Calculated results with some random noise added

Q: What does approximate HSE06 give for S substituting for C next to a vacant C site in 4H-SiC?
A: The binding energy (attraction positive) for S_C(+1) + v_C(-1) → S_C–v_C(0) is 2.77 eV.